non-crystalline germanium-tellurium-selenium (12 at.% Ge, 84 at.% Te and 4 at.% Se) by ML-r2SCAN with HSE06's shift (remark: a learned potential made the glass; this method failed a lab check) -> estimated Tauc gap 0.57 eV
PdPtNi$_{2}$Sr$_{4}$ in R-3m, #166 by ML-r2SCAN -> bulk modulus 42.3 GPa